Estimated by a model fitted to DFT

crystal & symmetry & system & functional & remark & result \\
\hline
monoclinic ZrO$_2$ & - & Ta$_\text{Zr}$–Be$_\text{Zr}$ center & ML-predicted HSE & shallow levels aren't counted & charge-state transition level (+2/+1) referenced to the VBM 0.62 eV \\
4H-SiC & P63mc & Si on C's site next to interstitial Li & estimated HSE & - & binding energy (positive means attraction) for Fermi energy at mid-gap 0.36 eV \\
sinoite (Si$_2$N$_2$O) & - & P$_\text{N}$–Mg$_\text{Si}$ center & surrogate HSE & - & binding energy (positive means attraction) for (Mg$_\text{Si}$–P$_\text{N}$)$^{+1}$ from Mg$_\text{Si}^{0}$ + P$_\text{N}^{+1}$ 3.4 eV \\
C & Fd-3m & B on C's site next to Cl on C's site & ML-HSE & - & binding energy (positive means attraction) for Fermi energy at mid-gap 2.96 eV \\
2H-AlN & - & Na$_\text{i}$–P$_\text{N}$ center & estimated HSE & shallow levels aren't counted & charge-state transition level (+3/+2) referenced to the VBM 0.07 eV \\
HfZrO$_4$ & Pc, no. 7 & Li$_\text{i}$–P$_\text{O}$ center, ordered alloy structure & ML-predicted HSE & - & binding energy (positive means attraction) for Fermi energy at the conduction band edge 0.35 eV \\
beta-Ga$_2$O$_3$ & - & Mo$_\text{Ga}$–Hf$_\text{Ga}$ center & ML-predicted HSE & shallow levels aren't counted & charge-state transition level (+2/+1) under the CBM 1.43 eV \\
alpha-Al2O3 & R-3c & Be on Al's site next to Ca on Al's site & ML-estimated HSE & - & binding energy (positive means attraction) for (Be$_\text{Al}$–Ca$_\text{Al}$)$^{-1}$ from Be$_\text{Al}^{0}$ + Ca$_\text{Al}^{-1}$ 0.65 eV \\
cuprite Cu$_2$O & Pn$\bar{3}$m, no. 224 & interstitial Ge (Ge$_\text{i}$) diffusion, doubly positive & ML-r²SCAN & - & migration barrier 0.61 eV \\
2H-WSe$_2$ & - & K$_\text{i}$–Ti$_\text{W}$ center & ML-estimated HSE & - & binding energy (positive means attraction) for (Ti$_\text{W}$–K$_\text{i}$)$^{-1}$ from Ti$_\text{W}^{-2}$ + K$_\text{i}^{+1}$ 0.84 eV \\
α-quartz SiO$_2$ & P3$_2$21, no. 154 & Si$_\text{i}$–Cu$_\text{i}$ center & surrogate HSE & - & binding energy (positive means attraction) for neutral pair from neutral constituents 2.97 eV \\
alpha-quartz GeO2 & P3121 & Y on Ge's site next to interstitial F & ML-estimated HSE & shallow levels aren't counted & charge-state transition level (+1/0) referenced to the VBM 1.03 eV \\